Estimated by a model fitted to DFT

Compound & Functional & Remark & Work of separation (WoS) [J/m2] \\
\hline
Imma BaAg2(011) on P42/mnm ZnF2(100) & ML-r2SCAN+rVV10 & this method failed a lab check: work of separation & 1 \\
P6/mmm ScB2(0001) on Pm-3n Nb3Ge(111) & ML-r2SCAN+rVV10 & - & 6 \\